At the ML-r2SCAN level, F6GaNaSr (P312, trigonal) shows a predicted direct band gap of 7.3 eV.
According to ML-HSE06, C8H16LiNO (P-1, triclinic) has a predicted direct band gap of 4.1 eV.
At the ML-r2SCAN+rVV10 level, C2H10Cr2O6Sb2Zn2 (P2_1/c, monoclinic) shows a predicted direct band gap of 2.4 eV.
At the ML-HSE06 level, K2Al2SbO4F3 (C2/m) shows a predicted direct band gap of 5.2 eV.
According to ML-HSE06, NaPmS2 (P4/mmm, tetragonal) (remark: 4f levels left out) has a predicted direct band gap of 2.8 eV.
According to ML-HSE06, CsRaGaF6 (P312) has a predicted direct band gap of 8.0 eV.
According to ML-r2SCAN+U, F7MoNa3 (Cm, monoclinic) has a predicted direct band gap of 2.9 eV.
At the ML-r2SCAN level, AuBaCuO4 (C2/m, monoclinic) shows a predicted direct band gap of 0.8 eV.
According to ML-r2SCAN+rVV10, Rb2Ag2ZrSe4 (C2/m) has a predicted direct band gap of 0.6 eV.
According to ML-r2SCAN, Ba2F7HMo2O5 (P-1, triclinic) has a predicted direct band gap of 3.9 eV.
At the ML-r2SCAN+rVV10 level, AgGaHfS4 (Imma) shows a predicted direct band gap of 0.5 eV.
At the ML-r2SCAN level, CeN4P12 (Im-3) shows a predicted direct band gap of 0.5 eV.